Surrogate-model predictions

fluorite-type CoSi2, diffusion of Co-site O via Co vacancies; surrogate r²SCAN; migration barrier 3.52 eV